Within ML-r2SCAN+rVV10 with HSE06 band edges, Y (0001)/ML h-BN (remark: this method failed a lab check) is found to have a Schottky barrier Φ$_n$ of 1.44 eV.

Re (10$\bar{1}$0)/ML PtTe$_2$ was studied in ML-r2SCAN+rVV10 with HSE06 band edges (remark: this method failed a lab check), where its Schottky barrier Φ$_n$ equals 1.15 eV.

Within ML-r2SCAN+rVV10 with HSE06 band edges, Al (111)/ML MoSSe (Se side down) (remark: this method failed a lab check) is found to have a Schottky barrier Φ$_n$ of 0.68 eV.

Within ML-r2SCAN+rVV10 with HSE06 band edges, monolayer Sb2Te3 on Bi(01-12) (remark: this method failed a lab check) is found to have a Schottky barrier Φ$_n$ of -0.15 eV.

Within ML-r2SCAN+rVV10 with HSE06 band edges, Ti (10$\bar{1}$1)/ML MoSSe (Se side down) (remark: this method failed a lab check) is found to have a Schottky barrier Φ$_n$ of 0.94 eV.

Co (10$\bar{1}$0)/ML SnSe was studied in ML-r2SCAN+rVV10 with HSE06 band edges (remark: this method failed a lab check), where its Schottky barrier Φ$_n$ equals 0.52 eV.

Within ML-r2SCAN+rVV10 with HSE06 band edges, monolayer GaS on Zn(10-10) (remark: this method failed a lab check) is found to have a Schottky barrier Φ$_n$ of 0.74 eV.

Within ML-r2SCAN+rVV10 with HSE06 band edges, monolayer HfSe2 on Td-WTe2 (remark: this method failed a lab check) is found to have a Schottky barrier Φ$_n$ of 0.22 eV.

Re (0001)/ML MoTe$_2$ was studied in ML-r2SCAN+rVV10 with HSE06 band edges (remark: this method failed a lab check), where its Schottky barrier Φ$_n$ equals 0.60 eV.

Within ML-r2SCAN+rVV10 with HSE06 band edges, IrO$_2$ (110)/ML phosphorene (remark: this method failed a lab check) is found to have a Schottky barrier Φ$_n$ of 0.30 eV.

TiC (100)/ML PdS$_2$ was studied in ML-r2SCAN+rVV10 with HSE06 band edges (remark: this method failed a lab check), where its Schottky barrier Φ$_n$ equals 0.59 eV.

Within ML-r2SCAN+rVV10 with HSE06 band edges, Pt (111)/ML GeS (remark: this method failed a lab check) is found to have a Schottky barrier Φ$_n$ of 1.17 eV.

Within ML-r2SCAN+rVV10 with HSE06 band edges, Nb (110)/ML ZrSe$_2$ (remark: this method failed a lab check) is found to have a Schottky barrier Φ$_n$ of 0.35 eV.

PdBi$_2$/ML GaTe was studied in ML-r2SCAN+rVV10 with HSE06 band edges (remark: this method failed a lab check), where its Schottky barrier Φ$_n$ equals 0.38 eV.

NiSi$_2$ (110)/ML α-In$_2$Se$_3$ (octahedral In down) was studied in ML-r2SCAN+rVV10 with HSE06 band edges (remark: this method failed a lab check), where its Schottky barrier Φ$_n$ equals -0.37 eV.

monolayer PtS2 on Ag(110) was studied in ML-r2SCAN+rVV10 with HSE06 band edges (remark: this method failed a lab check), where its Schottky barrier Φ$_n$ equals 0.77 eV.

monolayer SnSe on Ag(111) was studied in ML-r2SCAN+rVV10 with HSE06 band edges (remark: this method failed a lab check), where its Schottky barrier Φ$_n$ equals 0.69 eV.

Pt$_3$Sn (111)/ML MoTe$_2$ was studied in ML-r2SCAN+rVV10 with HSE06 band edges (remark: this method failed a lab check), where its Schottky barrier Φ$_n$ equals 0.67 eV.

Within ML-r2SCAN+rVV10 with HSE06 band edges, Ag (100)/ML SnSe (remark: this method failed a lab check) is found to have a Schottky barrier Φ$_n$ of 0.58 eV.

W (110)/ML BiOCl was studied in ML-r2SCAN+rVV10 with HSE06 band edges (remark: this method failed a lab check), where its Schottky barrier Φ$_n$ equals -0.41 eV.

monolayer h-BN on NiSi2(110) was studied in ML-r2SCAN+rVV10 with HSE06 band edges (remark: this method failed a lab check), where its Schottky barrier Φ$_n$ equals 3.38 eV.

W (100)/ML PtTe$_2$ was studied in ML-r2SCAN+rVV10 with HSE06 band edges (remark: this method failed a lab check), where its Schottky barrier Φ$_n$ equals 1.22 eV.

Within ML-r2SCAN+rVV10 with HSE06 band edges, Ir (100)/ML SnS (remark: this method failed a lab check) is found to have a Schottky barrier Φ$_n$ of 0.80 eV.

Within ML-r2SCAN+rVV10 with HSE06 band edges, AuAl$_2$ (111)/ML h-BN (remark: this method failed a lab check) is found to have a Schottky barrier Φ$_n$ of 2.41 eV.

Within ML-r2SCAN+rVV10 with HSE06 band edges, monolayer Bi2Se3 on Co(10-10) (remark: this method failed a lab check) is found to have a Schottky barrier Φ$_n$ of -0.58 eV.

Pb (110)/ML ZrNCl was studied in ML-r2SCAN+rVV10 with HSE06 band edges (remark: this method failed a lab check), where its Schottky barrier Φ$_n$ equals 0.13 eV.

monolayer GaTe on NbS2 was studied in ML-r2SCAN+rVV10 with HSE06 band edges (remark: this method failed a lab check), where its Schottky barrier Φ$_n$ equals 1.80 eV.

monolayer ZrS3 on Tl(10-10) was studied in ML-r2SCAN+rVV10 with HSE06 band edges (remark: this method failed a lab check), where its Schottky barrier Φ$_n$ equals 0.05 eV.

monolayer BiOBr on IrTe2 was studied in ML-r2SCAN+rVV10 with HSE06 band edges (remark: this method failed a lab check), where its Schottky barrier Φ$_n$ equals 0.17 eV.

Within ML-r2SCAN+rVV10 with HSE06 band edges, monolayer GaS on Ru(10-11) (remark: this method failed a lab check) is found to have a Schottky barrier Φ$_n$ of 0.87 eV.

monolayer ZrS3 on Ti2CCl2 was studied in ML-r2SCAN+rVV10 with HSE06 band edges (remark: this method failed a lab check), where its Schottky barrier Φ$_n$ equals 0.23 eV.

IrTe$_2$/ML ZrSe$_2$ was studied in ML-r2SCAN+rVV10 with HSE06 band edges (remark: this method failed a lab check), where its Schottky barrier Φ$_n$ equals 0.26 eV.